Compound, Space group, Case, Theory, Remark, Result
ZrURa₂O₆(3 3 1), "Fm3̄m, no. 225", from the bulk band edges, ML-HSE06, -, ionization energy 3.42 eV
Fe₃MnMg₂, "R3̄m, no. 166", "neutral missing Fe atom, Fe-rich limit", ML-r2SCAN, -, formation energy E_f 1.53 eV
WMgYLiN₄, "Pc, no. 7", -, ML-r2SCAN, -, electron band mass 1.47 m0
BaRuFGe2, I-4m2, -, ML-r2SCAN, -, Drude plasma energy ħΩ_p 3.23 eV
β-Al0.5In0.25Ga1.25O3/β-Al1.5In0.5O3 on β-Al0.75Ga1.25O3(001), -, -, an ML model of a dielectric-dependent hybrid + spin-orbit coupling, this method failed a lab check, conduction band offset (β-Al₁.₅In₀.₅O₃ relative to β-Al₀.₅In₀.₂₅Ga₁.₂₅O₃) 0.59 eV
Bi₂MgSrBa, "Cmc2₁, no. 36", -, ML-r2SCAN+rVV10, without LO-TO splitting, top zone-centre optical mode 225 cm^-1
BeSc₆Ge₃Se₁₃, "P3₂21, no. 154", -, ML-r2SCAN+rVV10, -, bulk modulus B 45.1 GPa
PbSr₃S₄, "I4/mmm, no. 139", absolute temperature 300 K, ML-r2SCAN+rVV10, -, isotopically pure κ_ph 4.2 W/(m·K)